ML-r2SCAN predicts that Tc2MoGe [P4_2/mmc] has a free-carrier plasma frequency of 4.94 eV.

ML-r2SCAN gives Sn8Mg2Ba [C2/m] a free-carrier plasma frequency of 4.28 eV.